| Compound | Symmetry | Theory | Result |
|---|---|---|---|
| monoclinic manganese hexafluorozirconate (MnZrF6) | P21/c | ML-r2SCAN+U | hole eff. mass 23.2 mₑ |
| triclinic Ag2Mo3S4 | P1 | ML-r2SCAN | hole eff. mass 1.57 mₑ |
| triclinic Na2HgIn2I6 | P-1 | ML-r2SCAN+rVV10 | hole eff. mass 1.41 mₑ |
| ZrMo2O8 | C2/c | ML-r2SCAN, averaged at 300 K, over all directions | average hole effective mass 3.7 mₑ |
| tetragonal Zn2Sn2B8As3P9 | I-4m2 | ML-HSE06 with spin-orbit coupling where it matters, averaged at 300 K, over all directions | HSE06 mean hole effective mass mh* 0.34 mₑ |
| hexagonal Ra2SrSe3 | P-6m2 | ML-r2SCAN+rVV10 | hole eff. mass 1.02 mₑ |
| monoclinic Y11CuGa20O48 | C2 | ML-r2SCAN | hole eff. mass 10.8 mₑ |
| tetragonal B12H12Ag2CoN8 | P-421c | ML-r2SCAN+rVV10 | hole eff. mass 6.0 mₑ |
| triclinic C28H24La2O4Cr2 | P-1 | ML-r2SCAN+rVV10 | hole eff. mass 25.9 mₑ |
| monoclinic Pb2Zn(BO3)2 | C2/m | ML-r2SCAN | hole eff. mass 1.32 mₑ |
| orthorhombic Nb2Mo2O11 | Pmn21 | ML-r2SCAN | hole eff. mass 3.3 mₑ |
| orthorhombic NaCd2InSb8 | F222 | ML-r2SCAN+rVV10 | hole eff. mass 0.45 mₑ |